## Nb3Au/In2AsP(001) stack
ML-DFT-r2SCAN results
interfacial energy γ: 0.14 J m⁻²

## SrGe/diamond(110) stack
ML-DFT-r2SCAN results
interfacial energy γ: 4.13 J m⁻²